Estimates for ideal, clean interfaces

At the ML-r2SCAN+rVV10 level, an Os(0001) coating on SnO2(101) (remark: this method failed a lab check: a work of adhesion's change between two substrates) shows a work of separation W_sep of 2.5 J m-2. According to ML-r2SCAN+rVV10, monoclinic InTaO4(010) covered by bcc Nb(111) (remark: this method failed a lab check: work of separation) has a work of separation W_sep of 2.7 J m-2. According to ML-r2SCAN+rVV10, cubic Xe(110) covered by cubic TiN(100) (remark: this method failed a lab check: work of separation) has a work of separation W_sep of 0.2 J m-2. According to ML-r2SCAN+rVV10, hexagonal V2AlC(0001) covered by hcp Os(10-11) has a work of separation W_sep of 6.5 J m-2. According to ML-r2SCAN+rVV10, cubic NaF(100) covered by tetragonal ZnF2(100) has a work of separation W_sep of 0.6 J m-2. At the ML-r2SCAN+rVV10 level, orthorhombic Hf3AlN(001) covered by fcc Rh(110) shows a work of separation W_sep of 5.2 J m-2. At the ML-r2SCAN+rVV10 level, R-3m BaTiF6(01-12) on F-43m CdS(110) shows a work of separation W_sep of 0.4 J m-2. According to ML-r2SCAN+rVV10, cubic CoSi2(111) covered by hexagonal Dy(0001) has a work of separation W_sep of 3.9 J m-2. According to ML-r2SCAN+rVV10, tetragonal SrWO4(101) covered by tetragonal CoSn2(100) (remark: this method failed a lab check: work of separation) has a work of separation W_sep of 0.5 J m-2. At the ML-r2SCAN+rVV10 level, fcc Rh(111) covered by monoclinic Ta2Te3(20-1) shows a work of separation W_sep of 1.5 J m-2. According to ML-r2SCAN+rVV10, P42/nmc HfO2(101) on R-3m RbHoO2(0001) has a work of separation W_sep of 0.3 J m-2. At the ML-r2SCAN+rVV10 level, orthorhombic Au2O3(100) covered by orthorhombic Ca2SnO4(101) shows a work of separation W_sep of 1.7 J m-2. At the ML-r2SCAN+rVV10 level, hexagonal LaCu2(10-11) covered by β-Mo2N(001) shows a work of separation W_sep of 2.5 J m-2. According to ML-r2SCAN+rVV10, cubic BaZrO3(100) covered by α-Pt2Si(112) (remark: this method failed a lab check: work of separation) has a work of separation W_sep of 1.3 J m-2. According to ML-r2SCAN+rVV10, cubic ZrIr3(110) covered by hcp Os(10-11) has a work of separation W_sep of 5.6 J m-2. At the ML-r2SCAN+rVV10 level, P63/mmc Pt2B(0001) on Pca21 HfO2(210) (remark: this method failed a lab check: work of separation) shows a work of separation W_sep of 1.4 J m-2. According to ML-r2SCAN+rVV10, AuCu3-type TmIn3(100) covered by hexagonal Mg(10-10) has a work of separation W_sep of 1.6 J m-2. At the ML-r2SCAN+rVV10 level, orthorhombic PdF4(100) covered by trigonal MgCl2(0001) shows a work of separation W_sep of 0.3 J m-2. At the ML-r2SCAN+rVV10 level, hcp Tl(0001) covered by tetragonal NbTe4(110) shows a work of separation W_sep of 0.5 J m-2. According to ML-r2SCAN+rVV10, hexagonal Nb2AlC(0001) covered by tetragonal Zr2Ni(211) has a work of separation W_sep of 4.3 J m-2. According to ML-r2SCAN+rVV10, TaN(11-20) [P-62m] covered by tetragonal V8N(100) has a work of separation W_sep of 5.4 J m-2. According to ML-r2SCAN+rVV10, I41md TaP(001) on I-4 Ni3P(110) has a work of separation W_sep of 4.4 J m-2. At the ML-r2SCAN+rVV10 level, a La(001) coating on Ti-terminated Ti5Si3(10−11) (remark: this method has passed no lab check, and failed one on pairs that react) shows a work of separation W_sep of 2.6 J m-2. According to ML-r2SCAN+rVV10, Fm-3m Pd(110) on I4/mmm VNi3(101) has a work of separation W_sep of 5.8 J m-2.